Surrogate-model predictions

HoAs (100) (Fm-3m) grown on Al5C3N (0001) (P63/mmc) was studied in ML-r²SCAN+rVV10 (remark: this method failed a lab check: work of separation), where its work of separation W_sep equals 0.8 J/m². Within ML-r²SCAN+rVV10, Pnma Ir2Si(010) on F-43m GaP(100) (remark: this method failed a lab check: work of separation) is found to have a work of separation W_sep of 2.9 J/m². Within ML-r²SCAN+rVV10, Ag (111) bonded to V2C (111) (remark: this method has passed no lab check, and failed one on pairs that react) is found to have a work of separation W_sep of 2.4 J/m². Within ML-r²SCAN+rVV10, Sc (0001) bonded to Mo2C (101) (remark: this method has passed no lab check, and failed one on pairs that react) is found to have a work of separation W_sep of 4.3 J/m². Al2O3 (100) (C2/m) grown on CaCl2 (100) (Pnnm) was studied in ML-r²SCAN+rVV10, where its work of separation W_sep equals 0.2 J/m². Bi2Ir2O7 (110) (Fd-3m) grown on Ge (110) (Fd-3m) was studied in ML-r²SCAN+rVV10 (remark: this method failed a lab check: work of separation), where its work of separation W_sep equals 2.1 J/m². Within ML-r²SCAN+rVV10, Mo5Ge3 (101) (I4/mcm) grown on Re (0001) (P63/mmc) is found to have a work of separation W_sep of 4.7 J/m². Within ML-r²SCAN+rVV10, Ta2Ni (110) (I4/mcm) grown on C (111) (Fd-3m) (remark: this method failed a lab check: work of separation) is found to have a work of separation W_sep of 7 J/m². Im-3m Na(100) on Fd-3m LuRh2(110) was studied in ML-r²SCAN+rVV10, where its work of separation W_sep equals 1.6 J/m². Within ML-r²SCAN+rVV10, MoO2 (10-1) (P21/c) grown on SrSn2As2 (0001) (R-3m) is found to have a work of separation W_sep of 0.4 J/m². Within ML-r²SCAN+rVV10, V5Si3 (101) (I4/mcm) grown on YPt3 (111) (Pm-3m) is found to have a work of separation W_sep of 3.9 J/m². Mo3Te4 (11-20) (R-3) grown on Zr (0001) (P63/mmc) was studied in ML-r²SCAN+rVV10, where its work of separation W_sep equals 2.2 J/m². Within ML-r²SCAN+rVV10, RuAl (110) bonded to MgCO3 (10−14) (remark: this method failed a lab check: a work of adhesion's change between two substrates) is found to have a work of separation W_sep of 0.6 J/m². Within ML-r²SCAN+rVV10, Sn (110) (I41/amd) grown on Nb (110) (Im-3m) is found to have a work of separation W_sep of 2.8 J/m². Within ML-r²SCAN+rVV10, HfB2 (10-11) (P6/mmm) grown on GaN (10-10) (P63mc) (remark: this method failed a lab check: work of separation) is found to have a work of separation W_sep of 2.3 J/m². Within ML-r²SCAN+rVV10, NiAl (110) (Pm-3m) grown on Nb3Si2 (110) (P4/mbm) is found to have a work of separation W_sep of 3.6 J/m². KSmS2 (0001) (R-3m) grown on DyCl3 (001) (Cmcm) was studied in ML-r²SCAN+rVV10, where its work of separation W_sep equals 0.3 J/m². Within ML-r²SCAN+rVV10, Pm-3m NdCd(100) on Fm-3m Au(110) is found to have a work of separation W_sep of 3.4 J/m². Within ML-r²SCAN+rVV10, YMg (100) (Pm-3m) grown on Pt3Si (10-1) (C2/m) is found to have a work of separation W_sep of 4.1 J/m². Within ML-r²SCAN+rVV10, F-43m AlP(100) on R-3c AlF3(01-12) is found to have a work of separation W_sep of 0.6 J/m². Within ML-r²SCAN+rVV10, AuZn (111) (Pm-3m) grown on Au (100) (Fm-3m) is found to have a work of separation W_sep of 2.4 J/m². Pt (111) (Fm-3m) grown on Sm2O2S (0001) (P-3m1) was studied in ML-r²SCAN+rVV10 (remark: this method failed a lab check: work of separation), where its work of separation W_sep equals 1.6 J/m². Within ML-r²SCAN+rVV10, TaTe2 (20-1) (C2/m) grown on NdCd (111) (Pm-3m) is found to have a work of separation W_sep of 1.5 J/m². MgCu2 (110) (Fd-3m) grown on LiBr (100) (Fm-3m) was studied in ML-r²SCAN+rVV10 (remark: this method failed a lab check: work of separation), where its work of separation W_sep equals 0.5 J/m².